Approximate values from a learned model for possibly hypothetical materials (not first-principles results):

AgCu₃P₈ (space group Pc, No. 7) by ML-r2SCAN+rVV10 (remark: without LO-TO splitting) → highest Γ-point phonon frequency 497 1/cm
CaTiN2 (space group Pnnm) by ML-DFT-r2SCAN (remark: without LO-TO splitting) → highest Γ-point phonon frequency 836 1/cm
NaCoS₂O₈ (space group P2₁, No. 4) by ML-r2SCAN+U (remark: without LO-TO splitting) → highest Γ-point phonon frequency 1268 1/cm
Ba₂GeSb₂ (space group P3, No. 143) by ML-r2SCAN+rVV10 (remark: without LO-TO splitting) → highest Γ-point phonon frequency 205 1/cm